A fitted model's guesses for real and hypothetical materials (not first-principles results).

ML-DFT-r2SCAN predicts that ordered SrZr0.75Ti0.25O3 (Cm) has a valence-band Fröhlich constant of 4.
ML-DFT-r2SCAN gives Lu2Zr4O11 (C2/c) a valence-band Fröhlich constant of 5.